Estimates, from a fitted model

# ML-estimated heat of formation [eV/atom]; ML-estimated mean atomic volume [Å³ per atom]
AmAs is -1.46 26
RaO2 is -2.15 17.6
PaI4 (protactinium tetraiodide) is -1.15 40
NpMn2FeSiO8 is -2.54 12.1
Yb2ThCl10 is -2.48 26
UGa2H24Cl6O15 is -1.26 11.5
UCrO6 is -2.44 16.5